Surrogate-model predictions

According to surrogate r²SCAN+rVV10, a tetragonal Cr₅B₃(101)/TaN(101̄1) [P6̄2m] stack has an interface separation energy of 5.5 J m-2.
According to surrogate r²SCAN+rVV10, a tetragonal CdAs₂(110)/orthorhombic CsCuO(110) stack has an interface separation energy of 0.8 J m-2.
At the surrogate r²SCAN+rVV10 level, P63/mmc Ta4AlC3(0001) on Fm-3m CaTe(100) (remark: this method failed a lab check: work of separation) shows an interface separation energy of 1.3 J m-2.
According to surrogate r²SCAN+rVV10, Fd-3m Bi2Ru2O7(100) on Fm-3m Ag(111) has an interface separation energy of 1.1 J m-2.
At the surrogate r²SCAN+rVV10 level, an orthorhombic OsP₂(010)/trigonal AlPO₄(0001) stack shows an interface separation energy of 1.2 J m-2.
According to surrogate r²SCAN+rVV10, a cubic In₂O₃(110)/cubic HfO₂(110) stack has an interface separation energy of 3 J m-2.
At the surrogate r²SCAN+rVV10 level, a tetragonal TaNi₂(001)/GaSe(0001) [P6̄m2] stack (remark: this method failed a lab check: work of separation) shows an interface separation energy of 1.2 J m-2.
At the surrogate r²SCAN+rVV10 level, a tetragonal IrO₂(110)/orthorhombic NbB(010) stack shows an interface separation energy of 5.2 J m-2.
According to surrogate r²SCAN+rVV10, a tetragonal RuO₂(100)/cubic PrH₂(111) stack has an interface separation energy of 3.6 J m-2.
At the surrogate r²SCAN+rVV10 level, a trigonal Ta₂N(0001)/cubic ZrMo₂(111) stack shows an interface separation energy of 6.7 J m-2.
At the surrogate r²SCAN+rVV10 level, Pnma SrY2O4(001) on Fd-3m Lu2Ti2O7(110) shows an interface separation energy of 1.5 J m-2.
At the surrogate r²SCAN+rVV10 level, a tetragonal ZnGa₂S₄(100)/trigonal SrSb₂O₆(101̄2) stack shows an interface separation energy of 1 J m-2.
At the surrogate r²SCAN+rVV10 level, a cubic SrHg(110)/tetragonal Sr₃Ti₂O₇(001) stack (remark: this method failed a lab check: work of separation) shows an interface separation energy of 0.9 J m-2.
At the surrogate r²SCAN+rVV10 level, Pm-3m TmTl(110) on R-3 CaSnF6(01-12) (remark: this method failed a lab check: work of separation) shows an interface separation energy of 2.4 J m-2.
At the surrogate r²SCAN+rVV10 level, Pb(001) deposited on Ti₅Si₃(101̄0) (Mn5Si3 structure) (remark: this method has passed no lab check, and failed one on pairs that react) shows a work of interfacial separation per unit area of 1.5 J m-2.
At the surrogate r²SCAN+rVV10 level, Y(0001) on Ti-ended Ti5Si3(0001) (Mn5Si3 structure) (remark: this method has passed no lab check, and failed one on pairs that react) shows a work of interfacial separation per unit area of 2.7 J m-2.